Approximate values from a learned model (not calculations):

Calculations on monoclinic Y₂Ag₂Se₃Te (Cm, monoclinic) with ML-r²SCAN yield an effective d33 along the optimum direction of 2.9 pC/N.

Calculations on orthorhombic ZnCo₃CuO₅ (Pna2₁, orthorhombic) with ML-r2SCAN+U and HSE06 yield an effective d33 along the optimum direction of 6.4 pC/N.

Calculations on orthorhombic Ca₂B₂S₅ (P2₁2₁2₁, orthorhombic) with ML-r²SCAN yield an effective d33 along the optimum direction of 3.1 pC/N.

With ML-r2SCAN+rVV10 and r2SCAN, we obtain for RbKPoSe4 (Cm) an effective d33 along the optimum direction of 15.4 pC/N.

With ML-r2SCAN+U and HSE06, we obtain for ErInO4 (I4122) an effective d33 along the optimum direction of 0.0 pC/N.

Calculations on BaCaPdS3 (Imm2) with ML-r²SCAN yield an effective d33 along the optimum direction of 6.3 pC/N.

Calculations on BaSn7P10 (P1) with ML-r²SCAN yield an effective d33 along the optimum direction of 7.9 pC/N.

Calculations on monoclinic Cu₇SbMoO₁₀ (Pc, monoclinic) with ML-r2SCAN+U and HSE06 yield an effective d33 along the optimum direction of 7.0 pC/N.

Calculations on tetragonal Cu₂BaTiS₄ (I4̄2m, tetragonal) with ML-r²SCAN yield an effective d33 along the optimum direction of 4.3 pC/N.

Calculations on monoclinic KYSiS₄ (P2₁, monoclinic) with ML-r²SCAN yield an effective d33 along the optimum direction of 5.9 pC/N.

With ML-r²SCAN, we obtain for monoclinic Y₂Na₂Se₃S (Cm, monoclinic) an effective d33 along the optimum direction of 2.2 pC/N.

With ML-r²SCAN, we obtain for NiSeS (P213) an effective d33 along the optimum direction of 1.4 pC/N.